Properties predicted by machine learning for possibly hypothetical materials (not simulated directly)

According to ML-r²SCAN+rVV10, a cubic ZnS (110)/Cu₃TaSe₄ (110) stack, coincidence cell 3 (remark: this method failed a lab check) has a work of separation of 0.62 J m-2. According to ML-r²SCAN+rVV10, amorphous Bi49Zn27Ni24 oxide (remark: a learned potential made the glass) has an energy of formation from the elements of -1.33 eV/atom.